Surrogate-model predictions

## 3C-silicon carbide (No. 216), migration of the Lu(Si)–V(Si) pair, 2- charge state
ML-HSE06 hybrid DFT results
migration barrier: 4.27 eV